rubidium cobalt titanium oxide Rb2CoTi3O12 (No. 166); ML-r²SCAN; ρλ product along the best axis 58 ×10⁻¹⁶ Ω m²
Hf6AsP7 (No. 12); ML-r²SCAN; universal anisotropy index A^U 0.7
intermetallic Hf3Ir2Ga3 (No. 189); ML-r²SCAN; site magnetic moment (max.) 0.14 Bohr magnetons
TbPm2Si6Ag6 (No. 52); ML-r²SCAN; universal anisotropy index A^U 0.13
Ti4NbTe8 (P21212); ML-r2SCAN+rVV10; vibrational Helmholtz free energy at 600 K -184 meV per atom
sodium calcium chloride Na2CaCl4 (No. 55); ML-r²SCAN; vibrational Helmholtz free energy at 100 K 23 meV per atom
La3SiN3Se2 (No. 148); ML-r²SCAN; r²SCAN bandgap excluding SOC 2.5 eV
Zr2CuBi3 (P-4m2); ML-r2SCAN+rVV10; reflectance at 633 nm 49 %
thallium barium fluoride TlBaF5 (No. 19), (010)-oriented surface, from the bulk band edges; ML-r2SCAN+U+rVV10; electron affinity χ 5.3 eV
strontium platinum zirconium oxide Sr2PtZrO6 (No. 12); ML-r²SCAN; gap to the next-higher conduction band 0.2 eV
intermetallic Y2In8Zn (No. 123); ML-r²SCAN; imaginary part of the interband dielectric function at 2 eV 23
mercury tungsten selenide Hg2WSe4 (No. 82); ML-r2SCAN+rVV10; predicted dE_g/d ln V 1.6 eV